Output of a DFT surrogate for possibly hypothetical materials:

When monoclinic Fr2LiScIn2S6 (space group C2/m) is calculated with ML-r2SCAN, the formation enthalpy is -1.38 eV atom⁻¹. We ran ML-r2SCAN on Au4ZnSnIn2 (space group I4/mmm) and found that its formation enthalpy is -0.11 eV atom⁻¹. When tetragonal CaScAu6 (space group P-42m) is calculated with ML-r2SCAN, the formation enthalpy is -0.61 eV atom⁻¹. When tetragonal Sr9Y2Zr8S3N11 (space group P42/nnm) is calculated with ML-r2SCAN+rVV10, the formation enthalpy is -1.56 eV atom⁻¹.